Learned estimates of DFT results (not calculations).

We ran ML-r²SCAN on the BiTa–a-HfO2 interface, interfacial oxygen 2 nm⁻² (remark: a learned potential made the glass; this method failed a lab check) and found that its eWF is 4.34 eV.
We ran ML-r²SCAN on crystalline RuLa on amorphous Al2O3 with 2 O/nm² between them (remark: a learned potential made the glass; this method failed a lab check) and found that its eWF is 3.09 eV.
When the Sc3Al–a-HfO2 interface is calculated with ML-r²SCAN (remark: a learned potential made the glass; this method failed a lab check), the eWF is 3.35 eV.
When NbBa on amorphous ZrO2 is calculated with ML-r²SCAN (remark: a learned potential made the glass; this method failed a lab check), the eWF is 3.54 eV.
When the crystalline Ta3Cu–a-Al2O3 interface is calculated with ML-r²SCAN (remark: a learned potential made the glass; this method failed a lab check), the eWF is 3.98 eV.
When the crystalline Ru3Ti–a-HfSiO4 interface is calculated with ML-r²SCAN (remark: a learned potential made the glass; this method failed a lab check), the eWF is 4.54 eV.
When the AlCa–a-SiO2 interface is calculated with ML-r²SCAN (remark: a learned potential made the glass; this method failed a lab check), the eWF is 2.97 eV.
We ran ML-r²SCAN on the crystalline Ta3Zr–a-HfSiO4 interface (remark: a learned potential made the glass; this method failed a lab check) and found that its eWF is 4.04 eV.
We ran ML-r²SCAN on the Mn3Co–a-HfO2 interface (remark: a learned potential made the glass; this method failed a lab check) and found that its eWF is 4.12 eV.
When crystalline Zr3Ti on amorphous ZrO2 is calculated with ML-r²SCAN (remark: a learned potential made the glass; this method failed a lab check), the eWF is 3.58 eV.
We ran ML-r²SCAN on the crystalline ZrTc–a-Al2O3 interface, interfacial oxygen 4.5 nm⁻² (remark: a learned potential made the glass; this method failed a lab check) and found that its eWF is 3.83 eV.
We ran ML-r²SCAN on the Pt3Au–a-HfO2 interface, interfacial oxygen 7 nm⁻² (remark: a learned potential made the glass; this method failed a lab check) and found that its eWF is 6.31 eV.
When the Tc3Pt–a-ZrO2 interface is calculated with ML-r²SCAN (remark: a learned potential made the glass; this method failed a lab check), the eWF is 4.41 eV.
We ran ML-r²SCAN on the W3Zr–a-HfO2 interface (remark: a learned potential made the glass; this method failed a lab check) and found that its eWF is 3.65 eV.
When the crystalline Hf3Al–a-Al2O3 interface, interfacial oxygen 4.5 nm⁻² is calculated with ML-r²SCAN (remark: a learned potential made the glass; this method failed a lab check), the eWF is 3.58 eV.
When the LaSi–a-HfSiO4 interface is calculated with ML-r²SCAN (remark: a learned potential made the glass; this method failed a lab check), the eWF is 3.70 eV.